Estimates for ideal, clean interfaces

[estimated r2SCAN+rVV10] hexagonal MnAs(10-10)/orthorhombic V6Si5(110) interface: work of separation = 2.5 J/m²
[estimated r2SCAN+rVV10] tetragonal BaO2(001)/tetragonal Li2CN2(101) interface: work of separation = 0.5 J/m²
[estimated r2SCAN+rVV10] tetragonal MoSi2(001)/rhombohedral RbHoSe2(10-14) interface (remark: this method failed a lab check: work of separation): work of separation = 0.9 J/m²
[estimated r2SCAN+rVV10] cubic TiN(100)/hexagonal Ru(0001) interface: work of separation = 2.8 J/m²
[estimated r2SCAN+rVV10] Pnnm FeAs2(010) on R-3c Ga2O3(0001): work of separation = 0.5 J/m²
[estimated r2SCAN+rVV10] bct In(101)/orthorhombic Fe3C(110) interface: work of separation = 2.1 J/m²
[estimated r2SCAN+rVV10] P63/mmc MoTe2(0001) on Fm-3m Rb2O(111): work of separation = 0.4 J/m²
[estimated r2SCAN+rVV10] Pm-3m CoAl(110) on P63/mmc Hf(10-10): work of separation = 4 J/m²
[estimated r2SCAN+rVV10] I41/amd TiO2(101) on Pn-3m Cu2O(110): work of separation = 1.1 J/m²
[estimated r2SCAN+rVV10] cubic MgPd(100)/cubic Ba2MgWO6(100) interface (remark: this method failed a lab check: work of separation): work of separation = 1.3 J/m²
[estimated r2SCAN+rVV10] cubic ZrRu(110)/monoclinic La2SiO5(010) interface (remark: this method failed a lab check: work of separation): work of separation = 1.4 J/m²
[estimated r2SCAN+rVV10] Pm-3n Mo3Ge(100) on I-43d Cu15Si4(100): work of separation = 3.8 J/m²
[estimated r2SCAN+rVV10] trigonal SrMg2Sb2(0001)/trigonal MgO2H2(0001) interface: work of separation = 0.5 J/m²
[estimated r2SCAN+rVV10] cubic BaMoO3(100)/tetragonal AgLaOS(001) interface (remark: this method failed a lab check: work of separation): work of separation = 1.3 J/m²
[estimated r2SCAN+rVV10] cubic Fe3O4(110)/tetragonal TiAl(110) interface: work of separation = 2.9 J/m²
[estimated r2SCAN+rVV10] tetragonal Ti5Se4(110)/AlB2-type YbSi2(11-20) interface: work of separation = 1.2 J/m²